# Surrogate-model predictions for materials that may not exist

[ML-DFT-r2SCAN] CdAuSb (space group F-43m): imaginary dielectric function ε2 (interband only) at 0.75 eV = 19
[ML-DFT-r2SCAN] Zr₂ReSiGeOs (space group P-3m1): imaginary dielectric function ε2 (interband only) at 0.75 eV = 34
[ML-r2SCAN+rVV10] SrMo6Te8 (space group R-3): imaginary dielectric function ε2 (interband only) at 0.75 eV = 8
[ML-DFT-r2SCAN] Ba₄Si₃Ni₈BRu₄ (space group R-3m): imaginary dielectric function ε2 (interband only) at 0.75 eV = 42
[ML-DFT-r2SCAN] La3Fe2B2N3 (space group I4/mmm): imaginary dielectric function ε2 (interband only) at 0.75 eV = 13
[ML-DFT-r2SCAN] Zn₆Sc₅Zr (space group Immm): imaginary dielectric function ε2 (interband only) at 0.75 eV = 11
[ML-DFT-r2SCAN] Ga₄RuNi₃La₂ (space group P-4m2): imaginary dielectric function ε2 (interband only) at 0.75 eV = 52
[ML-DFT-r2SCAN] Ti4InN2Sb (space group P-6m2): imaginary dielectric function ε2 (interband only) at 0.75 eV = 45